formula	space group	case	functional	remark	result
CsNbC2O6	Pmn21	-	ML-r²SCAN	-	high-frequency dielectric constant 3.11
amorphous S-Si-Ag (36 at.% Si and 12 at.% Ag, balance S)	-	-	ML-r²SCAN with HSE06's shift	a learned potential made the glass; this method failed a lab check	predicted E<sub>g</sub> (Tauc) 2.22 eV
LaScO3/SrSnO3 on PbZr0.25Hf0.75O3(001)	-	-	an ML model of a dielectric-dependent hybrid + SOC	this method failed a lab check	E<sub>v</sub>(LaScO<sub>3</sub>) - E<sub>v</sub>(SrSnO<sub>3</sub>) 0.60 eV
Pmc2<sub>1</sub> AlGaN<sub>2</sub>(010) [wurtzite (10-10)] on a Pm-3m LaSn<sub>3</sub>(110) substrate	-	-	ML-r²SCAN+rVV10	this method failed a lab check	work of separation (WoS) 1.65 J/m²
CaLu<sub>2</sub>HfSe<sub>6</sub>	Cmcm	temperature: 300	ML-r²SCAN	-	isotopically pure average lattice thermal conductivity at room temperature (r2SCAN, BTE) 2.23 W m-1 K-1
MgGeS<sub>2</sub>	P3m1	-	ML-r²SCAN+rVV10	-	electron band mass 0.39 m₀
Mn<sub>6</sub>Ge<sub>2</sub>B	P-62m	(20-21) face	ML-r²SCAN	-	ΔE_OOH* (r2SCAN) 2.38 eV
BaZnSiS<sub>4</sub>	Fdd2	-	ML-r²SCAN and r²SCAN+rVV10	-	high-frequency dielectric constant 4.51
CaRu<sub>2</sub>As<sub>2</sub>	I4/mmm	-	ML-r²SCAN	-	predicted bandgap 0.00 eV
WB	Cmcm	-	ML-r²SCAN	-	bulk elastic modulus 360 GPa
Mg15CoO16	R-3m	-	ML-r²SCAN+U	-	predicted bandgap 3.48 eV
K3NpPu2Te6	C2/m	-	ML-r²SCAN+rVV10	-	predicted bandgap 0.57 eV
MgHf<sub>2</sub>Pt<sub>2</sub>	P4/mbm	-	ML-r²SCAN	-	formation energy per atom -0.95 eV/atom
R-3m PtCoO<sub>2</sub>(0001)/P4<sub>2</sub>/mnm GeO<sub>2</sub>(110)	-	-	ML-r²SCAN+rVV10 with HSE06 band edges	this method failed a lab check	n-SBH 0.86 eV
amorphous Si63Al37 oxide	-	-	ML-r²SCAN	a learned potential made the glass	formation energy per atom -2.96 eV/atom
amorphous silicon lanthanum aluminum oxide (Si<sub>0.38</sub>La<sub>0.33</sub>Al<sub>0.29</sub>O<sub>1.69</sub>)	-	-	ML-r²SCAN with HSE06's shift	a learned potential made the glass; this method failed a lab check	predicted E<sub>g</sub> (Tauc) 6.37 eV
Ta<sub>2</sub>C(01−11) covered by Fe(110)	-	-	ML-r²SCAN+rVV10	this method failed a lab check	interfacial cleavage energy 4.21 J/m²
amorphous Si-Ti-La-O (cation ratio Si:Ti:La = 84:11:5)	-	-	an ML model of a learned potential	-	dens. 2.42 g/cc
Ag2TaCu3	R-3m	-	ML-r²SCAN	-	shear modulus G 55 GPa
Cd<sub>2</sub>Ge	Fm-3m	migration of the Ge interstitial, path: the easiest	ML-HSE06 on a learned potential's paths	-	barrier height for migration 0.41 eV
Mn<sub>2</sub>Rh<sub>12</sub>P<sub>7</sub>	P-6	-	ML-r²SCAN	-	predicted bandgap 0.00 eV
CdMnSnO<sub>4</sub>	Imma	-	ML-HSE	-	predicted bandgap 1.18 eV
Bi<sub>2</sub>WO<sub>6</sub>	Aea2	interstitial Ag atom (Ag<sub>i</sub>)	an ML model of the study of a defect (r²SCAN, against HSE06's band edges)	further charges may be stable	E<sub>f</sub>(defect) at E<sub>F</sub> = (E<sub>V</sub> + E<sub>C</sub>)/2 for the most favorable chemical potentials 2.09 eV
KCe<sub>4</sub>TlH<sub>8</sub>Se<sub>5</sub>	P2<sub>1</sub>/c	-	ML-HSE	-	high-frequency dielectric constant 6.12